Neural-network predictions for known or invented materials.

* ZrTi<sub>6</sub>Mo<sub>2</sub> (No. 164), (10-13)-oriented surface: ML-r2SCAN workfunction 3.87 eV
* CaGeSe2 (P21/m): ML-r²SCAN+rVV10 CBM effective mass 0.244 mₑ
* HfMnVO<sub>6</sub> (No. 102): ML-r²SCAN+U (remark: without LO-TO splitting) highest Γ-point phonon frequency 792 cm^-1
* WB on 4H-SiC(000-1): ML-r²SCAN with HSE06 band edges (remark: this method failed a lab check) Schottky barrier Φ<sub>n</sub> 1.16 eV